Estimated by a model fitted to DFT

The $\mathrm{O_{i}}$-$\mathrm{Mo_{Hf}}$ associate in m-HfO$_2$ was studied in ML-HSE06 (remark: shallow levels aren't counted), where its (3+/2+) level relative to the valence band maximum equals 0.43 eV.